Estimates, from a fitted model

# ML-estimated longitudinal sound velocity [m/s]; ML-estimated enthalpy of formation ΔH_f [eV/atom]
CsDySe2, 3424, -2.0
Y$_6$CoAs$_2$, 4618, -0.8
Al$_{1.99}$Fe$_{0.153}$Mg$_{0.08}$Mn$_{0.027}$O$_4$Zn$_{0.74}$, 8830, -3.1
Ca$_3$Sn$_2$, 4335, -0.70
Pr$_3$Sn$_{0.2}$Hg$_{0.8}$N (space group Pm$\bar{3}$m), 4054, -0.9
EuFe2As1.3P0.7, 4087, -0.77
CaHg2Sb2, 2892, -0.39
Ca$_{0.92}$Ni$_4$Sb$_{6.57}$Yb$_{5.43}$, 3788, -0.9
TaRhSe$_3$, 3274, -0.73
Ba$_{0.92}$Ni$_4$Ge$_{0.8}$Sn$_{11.2}$, 3952, -0.29
MoC, 8741, -0.19
HfCl$_{0.46}$Br$_{2.41}$, 2537, -1.6
Hf2SnN (space group P63/mmc), 4537, -1.2
Zr$_{1.12}$Ir$_{0.98}$Ge$_{0.855}$Si$_{0.045}$, 5222, -1.0
Zr$_3$Ge, 5177, -0.62
Eu2P2Sb4Zn7, 3668, -0.52
La$_6$Ni$_6$P$_{16.92}$As$_{0.08}$, 5914, -1.0
As$_4$Te$_3$, 3351, -0.06
K$_3$GaO$_{2.25}$S$_{0.75}$, 4466, -1.8
Li9Pb3Sc, 3644, -0.42
Ca$_3$P$_2$, 6014, -1.3
Al$_{0.52}$B$_{0.5}$In$_{1.96}$Ga$_{1.02}$P$_4$, 5603, -0.37
Sc2OsRu2C4O11, 5685, -1.7
Al$_{1.99}$Cd$_{0.08}$Cu$_{0.222}$Fe$_{0.18}$O$_4$Sr$_{0.518}$, 7177, -3.1
Rb$_3$LaSnI$_8$, 2240, -1.4
BeMn$_2$O$_3$, 7047, -2.4
TiFeSb, 5210, -0.45
Ba(NaO)$_2$ (space group P$\bar{3}$m1), 4902, -2.1
Eu$_4$Y$_6$Se$_{15}$, 3915, -2.1